Learned estimates of DFT results:

At the ML model of the bands' velocities (r²SCAN, with PBEsol's spin-orbit correction) level, In2Cu2Au (C2/m) shows an intraband plasma energy at the r2SCAN level of 6.77 eV.
According to ML-r²SCAN+rVV10, As1 Au1 Ba1 F2 Pt2 (Cm) has a Drude plasma energy ħΩ_p of 2.34 eV.
At the ML-r²SCAN level, Y2Ag5Zn5 (Pmmm) shows a Drude plasma energy ħΩ_p of 5.28 eV.
According to ML-r²SCAN, Al2 Ga2 O1 (I4/mmm) has a Drude plasma energy ħΩ_p of 6.42 eV.
According to ML-r²SCAN+rVV10, Ba6 Bi1 P2 S1 (P21/c) has a Drude plasma energy ħΩ_p of 0.75 eV.
At the ML-r²SCAN level, Sr4MgBi3S12 (Im-3m) shows a Drude plasma energy ħΩ_p of 2.05 eV.
According to ML-r²SCAN, Bi1 In1 Pd4 Sb2 Zr8 (P4/mmm) has a Drude plasma energy ħΩ_p of 3.48 eV.
At the ML-r²SCAN level, Ga2 Mo1 Ti3 (Cmmm) shows a Drude plasma energy ħΩ_p of 1.93 eV.